Machine-learning estimates, not calculations

Within ML-r2SCAN+rVV10, TiB (210) (FeB type) with a Co (0001) overlayer (remark: this method has passed no lab check, and failed one on pairs that react) is found to have a work of separation of 4.61 J/m².
V<sub>3</sub>Sb (111) on WC (10-10) was studied in ML-r2SCAN+rVV10, where its work of separation equals 4.48 J/m².
Within ML-r2SCAN+rVV10, P-3m1 SrMg2Sb2(0001) on R-3c GaF3(0001) is found to have a work of separation of 2.1 J/m².
Within ML-r2SCAN+rVV10, YNi<sub>2</sub> (100) on β-W (100) is found to have a work of separation of 5.01 J/m².
Within ML-r2SCAN+rVV10, P63/mcm Zr5Al3C(10-10) on P6/mmm YbSi2(10-11) is found to have a work of separation of 2.08 J/m².
Fm-3m Ir(100) on P4/mmm FePt(100) was studied in ML-r2SCAN+rVV10, where its work of separation equals 5.78 J/m².
V (100) on PtS<sub>2</sub> (0001) was studied in ML-r2SCAN+rVV10 (remark: this method failed a lab check: work of separation), where its work of separation equals 4.29 J/m².
Cr<sub>3</sub>C<sub>2</sub> (001) on La<sub>3</sub>TaO<sub>7</sub> (100) was studied in ML-r2SCAN+rVV10 (remark: this method failed a lab check: work of separation), where its work of separation equals 1.4 J/m².
Within ML-r2SCAN+rVV10, Ba<sub>3</sub>Nb<sub>2</sub>O<sub>8</sub> (0001) on K<sub>2</sub>Te (111) is found to have a work of separation of 0.75 J/m².
NbSi<sub>2</sub> (10-10) on hexagonal La (0001) was studied in ML-r2SCAN+rVV10, where its work of separation equals 3.01 J/m².
Within ML-r2SCAN+rVV10, PdGe (111) on BaBr<sub>2</sub> (100) (remark: this method failed a lab check: work of separation) is found to have a work of separation of 0.54 J/m².
Within ML-r2SCAN+rVV10, HfIr<sub>3</sub> (100) on NdGa<sub>2</sub> (10-11) is found to have a work of separation of 4.49 J/m².
ZrC (001) (rock salt type) with a Fe (110) overlayer was studied in ML-r2SCAN+rVV10 (remark: this method has passed no lab check, and failed one on pairs that react), where its work of separation equals 3.16 J/m².
Within ML-r2SCAN+rVV10, ZrGe<sub>2</sub> (001) on KMgF<sub>3</sub> (100) (remark: this method failed a lab check: work of separation) is found to have a work of separation of 0.63 J/m².
Within ML-r2SCAN+rVV10, P63/mcm Ti5Si3(10-10) on I4/mcm Nb5Ge3(110) is found to have a work of separation of 4.28 J/m².
IrO<sub>2</sub> (100) on Cu<sub>3</sub>TaSe<sub>4</sub> (110) was studied in ML-r2SCAN+rVV10 (remark: this method failed a lab check: work of separation), where its work of separation equals 1.37 J/m².
Within ML-r2SCAN+rVV10, bcc W (100) on CrSi<sub>2</sub> (10-10) (remark: this method failed a lab check: work of separation) is found to have a work of separation of 5.28 J/m².
Within ML-r2SCAN+rVV10, GdGaO<sub>3</sub> (100) on Dy<sub>2</sub>O<sub>3</sub> (110) is found to have a work of separation of 1.92 J/m².
Zr<sub>5</sub>Te<sub>4</sub> (100) on BaSiN<sub>2</sub> (010) was studied in ML-r2SCAN+rVV10 (remark: this method failed a lab check: work of separation), where its work of separation equals 0.32 J/m².
Within ML-r2SCAN+rVV10, TaC (100) on As<sub>2</sub>Te<sub>3</sub> (001) (remark: this method failed a lab check: work of separation) is found to have a work of separation of 0.94 J/m².
Within ML-r2SCAN+rVV10, FePd (001) on Ti<sub>2</sub>AlN (0001) is found to have a work of separation of 5.31 J/m².
Mo<sub>3</sub>Ge (100) on SiO<sub>2</sub> (100) (I-42d) was studied in ML-r2SCAN+rVV10 (remark: this method failed a lab check: work of separation), where its work of separation equals 2.25 J/m².
Within ML-r2SCAN+rVV10, Mo(110) on Mo5Si3(101) (W5Si3 structure) (remark: this method has passed no lab check, and failed one on pairs that react) is found to have a work of separation of 4.67 J/m².
Within ML-r2SCAN+rVV10, Dy<sub>2</sub>O<sub>2</sub>Te (101) on MgAl<sub>2</sub>Se<sub>4</sub> (0001) is found to have a work of separation of 0.32 J/m².